Crystal  Symmetry  Method  me* [m_e]
La2O2Se  No. 139  ML-r²SCAN  1.25
LaBeB3O7  No. 7  ML-r²SCAN  12.5
C10H6N2O4Se2  No. 14  ML-r2SCAN+rVV10  3.9
ZrTe7S8O8  Pna21  ML-r2SCAN+rVV10  1.83
KLiZnSe2  No. 119  ML-r²SCAN  0.227
Mg3ZnSe4  P-43m  ML-r2SCAN+rVV10, without spin-orbit coupling, over all directions  0.208
Ca3Ti2O7  No. 63  ML-r²SCAN  0.78
C14H15BrN2O4  No. 4  ML-r2SCAN+rVV10  8.8
Cs5LiO2Te  P4/mmm  ML-r2SCAN+rVV10  0.49
CuMgCoO4  No. 74  ML-r2SCAN+U+rVV10  1.71
C8Br3F2NO  No. 19  ML-r2SCAN+rVV10  5.7
Rb2La3ZnPbF15  No. 225  ML-r²SCAN  7.3
Au2Ga3Al3(BO3)8  No. 1  ML-r²SCAN  8.1
CuAm2Cl8  No. 12  ML-r2SCAN+U+rVV10  9.8
K2Ca2Lu2HgBr14  No. 166  ML-r2SCAN+rVV10  0.76
Li2In2GeS6  Cc  ML-r²SCAN  0.42
Zn3H30C24S6Cl6O4  No. 2  ML-r2SCAN+rVV10  7.7
C14H12N6S2  No. 2  ML-r2SCAN+rVV10  4.7
Ra9Sr3AlSiPo13  No. 65  ML-r2SCAN+rVV10  1.29
Ho3(SO3)4F  No. 186  ML-r²SCAN  5.6
Cs2PbGe  No. 122  ML-r²SCAN  0.72
SrAgCl4  C2/c  ML-r2SCAN+rVV10  9.6
CaAcAl2Co2O12  No. 5  ML-r2SCAN+U  14.4
Cs3K4Rb3Np2F18  C2/c  ML-r2SCAN+U  36